Estimates for ideal, clean interfaces

tetragonal copper gallium diselenide (110) on top of orthorhombic lanthanum scandate (001) by ML-estimated r2SCAN+rVV10 -> interfacial work of separation 1.2 J m-2
aragonite-type neodymium orthoborate (101) on top of triclinic CaGe2O5 (100) by ML-estimated r2SCAN+rVV10 -> interfacial work of separation 1.1 J m-2
rhombohedral bismuth selenide (0001) on top of orthorhombic thorium disulfide (001) by ML-estimated r2SCAN+rVV10 -> interfacial work of separation 0.5 J m-2
Pm-3m CuAu3(100) on Pm-3n Mo3Si(100) by ML-estimated r2SCAN+rVV10 -> interfacial work of separation 3.6 J m-2
P63/mmc Mg(10-11) on P63/mmc MoTe2(0001) by ML-estimated r2SCAN+rVV10 (remark: this method failed a lab check: work of separation) -> interfacial work of separation 0.6 J m-2
R-3m PtCoO2(0001) on P-43m Cu3TaSe4(110) by ML-estimated r2SCAN+rVV10 (remark: this method failed a lab check: work of separation) -> interfacial work of separation 2.1 J m-2
cubic yttrium dihydride (111) on top of rutile cobalt(II) fluoride (110) by ML-estimated r2SCAN+rVV10 (remark: this method failed a lab check: work of separation) -> interfacial work of separation 1.3 J m-2
cubic rubidium bromide (110) on top of hexagonal BaAgSb (10-10) by ML-estimated r2SCAN+rVV10 -> interfacial work of separation 0.4 J m-2
cubic PdCu3 (100) on top of trigonal SrMg2N2 (10-11) by ML-estimated r2SCAN+rVV10 (remark: this method failed a lab check: work of separation) -> interfacial work of separation 1.5 J m-2
cubic iron (110) on top of cubic iron rhodium (110) by ML-estimated r2SCAN+rVV10 -> interfacial work of separation 4.8 J m-2
rhombohedral indium fluoride (0001) on top of rhombohedral thallium(I) oxide (0001) by ML-estimated r2SCAN+rVV10 -> interfacial work of separation 0.5 J m-2
orthorhombic Ta5B6 (010) on top of fergusonite gadolinium niobate (110) by ML-estimated r2SCAN+rVV10 (remark: this method failed a lab check: work of separation) -> interfacial work of separation 1.2 J m-2
body-centered tetragonal indium (110) on top of hexagonal barium nickelate (11-20) by ML-estimated r2SCAN+rVV10 (remark: this method failed a lab check: work of separation) -> interfacial work of separation 1.4 J m-2
interface between strontium (001) and magnesium titanate (0001) by ML-estimated r2SCAN+rVV10 (remark: this method failed a lab check: a work of adhesion's change between two substrates) -> interfacial work of separation 1.4 J m-2
I4/m Ti5Se4(110) on P-3m1 ThCu2P2(0001) by ML-estimated r2SCAN+rVV10 (remark: this method failed a lab check: work of separation) -> interfacial work of separation 0.9 J m-2
B2 TiTc (110) on top of bcc radium (100) by ML-estimated r2SCAN+rVV10 -> interfacial work of separation 1.5 J m-2